1. monoclinic Sr6SnGe3As8(010) [C2/c, #15]: ML-r2SCAN valence band maximum below the vacuum level 3.6 eV
2. monoclinic Tl2H14C9Br6 [P21/c, #14]: ML-r2SCAN+rVV10 mh 1.7 m_0
3. amorphous Hf27Se73: ML-r2SCAN (remark: a learned potential made the glass) static dielectric constant 16
4. Ba3Nb2SnP2O13 [C2/c]: ML-r2SCAN compression modulus 63 GPa